Rough figures, taken from calculations and perturbed at random

approximate HSE06 gives substitutional yttrium on the aluminum sublattice next to zirconium replacing an aluminum atom in α-Al2O3 a binding energy (positive if they attract) (between neutral defects) of -0.4 eV.

approximate HSE06 predicts that the Ga_Zr-Mg_Zr pair in baddeleyite (ZrO2) (remark: the host may rearrange around Ga_Zr–Mg_Zr(0)) has a neutral binding energy of 0.92 eV.

approximate HSE06 predicts that Cl at a site normally held by Se next to substitutional Mo on the W site in 2H-WSe2 (P63/mmc) has a reaction energy gain for Cl_Se(0) + Mo_W(0) → Cl_Se–Mo_W(0) of 0.39 eV.

approximate HSE06 gives zinc on the tin site next to zinc in place of one tin atom in rutile SnO2 (P42/mnm) (remark: the host may rearrange around Zn_Sn–Zn_Sn(0)) a binding energy in the neutral charge state of 2.08 eV.

approximate HSE06 gives a single W atom replacing In directly beside a vacancy left by a missing Zn atom in InGaZnO4 (P2/m) (an ordered alloy) (remark: the host may rearrange around v_Zn(0)) a neutral binding energy of 4.18 eV.

approximate HSE06 predicts that the Be_B substitutional defect immediately neighbouring a single H interstitial in cubic BN has a binding energy (positive if they attract) (Be_B(-1) + H_i(+1) → Be_B–H_i(0)) of 1.85 eV.

approximate HSE06 gives the 1NN complex of a single Ga atom replacing Si with the Si-on-C substitution in 4H-SiC (remark: Ga_Si–Si_C can rearrange into a lower defect) a binding energy (positive if they attract) (Ga_Si(-1) + Si_C(0) → Ga_Si–Si_C(-1)) of -0.2 eV.

approximate HSE06 gives the nearest-neighbour configuration of substitutional S on the Si site and Bi on the Si sublattice in diamond cubic Si (Fd-3m) a binding energy (positive if they attract) (between neutral defects) of 1.68 eV.

approximate HSE06 predicts that the 1NN complex of the H interstitial with a single W atom replacing Hf in monoclinic HfO2 has a binding energy (positive if they attract) (W_Hf(+2) + H_i(+1) → W_Hf–H_i(+3)) of 0.08 eV.

approximate HSE06 gives a single Zn atom replacing Al and an empty N lattice site on neighbouring sites in wurtzite AlN (P63mc) a binding energy (Fermi level at mid-gap) of 1.51 eV.

approximate HSE06 predicts that the N_O-Zn_Ga pair in β-Ga2O3 has an association energy for N_O(+1) + Zn_Ga(-1) → N_O–Zn_Ga(0) of 0.45 eV.

approximate HSE06 gives P at a Si site paired with Sn at a Si site in α-quartz SiO2 a binding energy of the neutral pair of 1.87 eV.